Machine-learning estimates, not calculations

{"formula": "Tl(0001) on VB(111) (CrB structure)", "xc": "surrogate r2SCAN+rVV10", "remark": "this method has passed no lab check, and failed one on pairs that react", "interfacial cleavage energy [J/m^2]": 1.6}
{"formula": "B2 TbMg(100) on an orthorhombic LaFeO3(100) substrate", "xc": "surrogate r2SCAN+rVV10", "remark": "this method failed a lab check: work of separation", "work of separation (WoS) [J/m^2]": 2.96}